Machine-learning estimates, not calculations

Task: estimate the estimated r2SCAN+rVV10 result for Cmcm ScSi(001) on R-3c LaAlO3(10-14) (remark: this method failed a lab check: work of separation).
Answer: work of separation W_sep 1.6 J m⁻²

Task: estimate the estimated r2SCAN+rVV10 result for P63/mmc MnAs(10-10) on Pbcn AlTaO4(010) (remark: this method failed a lab check: work of separation).
Answer: work of separation W_sep 0.4 J m⁻²

Task: estimate the estimated r2SCAN+rVV10 result for a thallium (0001) coating on scandium phosphate (100) (remark: this method failed a lab check: a work of adhesion's change between two substrates).
Answer: work of separation W_sep 0.4 J m⁻²

Q: What does estimated r2SCAN+rVV10 give for P-3m1 Ag2F(01-11) on F-43m AgI(110) (remark: this method failed a lab check: work of separation)?
A: The work of separation W_sep is 0.7 J m⁻².